Machine-learning estimates, not calculations

## film of Ni(110) [Fm-3m] on TiRe(110) [Pm-3m]
ML-r2SCAN+rVV10 results
work of separation W_sep: 5.36 J/m²

## P6/mmm YSi2(10-10) on P4/nmm NaMgAs(001)
ML-r2SCAN+rVV10 results
remark: this method failed a lab check: work of separation
work of separation W_sep: 0.46 J/m²

## film of HfB12(110) [Fm-3m] on SrMg(110) [Pm-3m]
ML-r2SCAN+rVV10 results
work of separation W_sep: 2.91 J/m²

## Sr(001) on Na2O(110) (antifluorite structure)
ML-r2SCAN+rVV10 results
remark: this method failed a lab check: a work of adhesion's change between two substrates
work of separation W_sep: 0.98 J/m²

## film of V2B3(111) [Cmcm] on BaZnOS(010) [Cmcm]
ML-r2SCAN+rVV10 results
remark: this method failed a lab check: work of separation
work of separation W_sep: 0.82 J/m²

## film of Os(10-11) [P63/mmc] on BiOBr(001) [P4/nmm]
ML-r2SCAN+rVV10 results
remark: this method failed a lab check: work of separation
work of separation W_sep: 0.57 J/m²

## film of Nb(100) [Im-3m] on CdS(11-20) [P63mc]
ML-r2SCAN+rVV10 results
remark: this method failed a lab check: work of separation
work of separation W_sep: 2.21 J/m²

## CuZn(110)/LaScO3(100) interface
ML-r2SCAN+rVV10 results
remark: this method failed a lab check: a work of adhesion's change between two substrates
work of separation W_sep: 1.06 J/m²

## film of CuSe2(010) [Pnnm] on GaSe(0001) [P-6m2]
ML-r2SCAN+rVV10 results
remark: this method failed a lab check: work of separation
work of separation W_sep: 0.24 J/m²

## Pm-3m CsCl(110) on P-4m2 InGaP2(100) [zincblende (110)]
ML-r2SCAN+rVV10 results
work of separation W_sep: 0.42 J/m²

## film of Zn(0001) [P63/mmc] on Rh(111) [Fm-3m]
ML-r2SCAN+rVV10 results
work of separation W_sep: 4.13 J/m²

## film of FeAl3Si2(001) [Pbcn] on TaC(100) [Fm-3m]
ML-r2SCAN+rVV10 results
work of separation W_sep: 2.49 J/m²

## film of Nb3Au(111) [Pm-3n] on La(111) [Fm-3m]
ML-r2SCAN+rVV10 results
work of separation W_sep: 2.94 J/m²

## film of Ir(110) [Fm-3m] on CaSnO3(0001) [R-3]
ML-r2SCAN+rVV10 results
remark: this method failed a lab check: work of separation
work of separation W_sep: 1.21 J/m²

## film of Hf5Te4(100) [I4/m] on SrSn2As2(0001) [R-3m]
ML-r2SCAN+rVV10 results
work of separation W_sep: 0.41 J/m²

## Pd(111)/SrVO3(110) interface
ML-r2SCAN+rVV10 results
remark: this method has passed no lab check, and failed one on pairs that react
work of separation W_sep: 1.3 J/m²

## film of LaMg(110) [Pm-3m] on ZrO2(110) [P21/c]
ML-r2SCAN+rVV10 results
remark: this method failed a lab check: work of separation
work of separation W_sep: 1.53 J/m²

## Pm-3m NdHg(100) on Fm-3m Rh(111)
ML-r2SCAN+rVV10 results
work of separation W_sep: 4.1 J/m²

## film of SrAg5(11-21) [P6/mmm] on Ca2Al2O5(010) [Ima2]
ML-r2SCAN+rVV10 results
remark: this method failed a lab check: work of separation
work of separation W_sep: 1.14 J/m²

## Fm-3m VN(100) on Cmcm Nb2B3(010)
ML-r2SCAN+rVV10 results
work of separation W_sep: 3.03 J/m²

## film of Hf3AlN(001) [Cmcm] on CoSi2(111) [Fm-3m]
ML-r2SCAN+rVV10 results
work of separation W_sep: 3.23 J/m²

## film of Au(100) [Fm-3m] on TiTe2(0001) [P-3m1]
ML-r2SCAN+rVV10 results
work of separation W_sep: 0.97 J/m²

## film of PrHg(110) [Pm-3m] on Gd2BiO2(101) [I4/mmm]
ML-r2SCAN+rVV10 results
work of separation W_sep: 1.6 J/m²

## Sr(111)/baddeleyite-type HfO2(001) interface
ML-r2SCAN+rVV10 results
remark: this method failed a lab check: a work of adhesion's change between two substrates
work of separation W_sep: 1.5 J/m²

## Cmme Pb2OClF(111) on R-3m Sr2NI(11-20)
ML-r2SCAN+rVV10 results
work of separation W_sep: 0.98 J/m²

## film of V(110) [Im-3m] on Tm2O2S(01-11) [P-3m1]
ML-r2SCAN+rVV10 results
remark: this method failed a lab check: work of separation
work of separation W_sep: 2.5 J/m²

## film of NbAs2(20-1) [C2/m] on Ni3C(10-14) [R-3c]
ML-r2SCAN+rVV10 results
work of separation W_sep: 3.33 J/m²

## film of ZrRh3(110) [Pm-3m] on ScPt3(100) [Pm-3m]
ML-r2SCAN+rVV10 results
work of separation W_sep: 4.48 J/m²

## Fm-3m SnF3(100) on Fm-3m LiH(100)
ML-r2SCAN+rVV10 results
work of separation W_sep: 0.45 J/m²

## film of GdVO4(110) [I41/amd] on Sr2Ge(100) [Pnma]
ML-r2SCAN+rVV10 results
work of separation W_sep: 1.1 J/m²

## film of MnBi(10-10) [P63/mmc] on BaSiO3(001) [P212121]
ML-r2SCAN+rVV10 results
remark: this method failed a lab check: work of separation
work of separation W_sep: 0.35 J/m²

## film of SrMg(100) [Pm-3m] on NbN(10-12) [P-6m2]
ML-r2SCAN+rVV10 results
work of separation W_sep: 3.04 J/m²